ordered InTe0.5S2.5(11-20) surface in No. 156
functional: ML-r2SCAN+rVV10
ionization potential (IP): 5.79 eV

CrInMgS4(1 0 0) surface in No. 82
functional: ML-r2SCAN+rVV10
ionization potential (IP): 6.11 eV

ZnS in P3221, (10-12) surface
functional: ML-r2SCAN
ionization potential (IP): 6.27 eV

Ba2K2O3(0001) surface in No. 166
functional: ML-r2SCAN
ionization potential (IP): 1.38 eV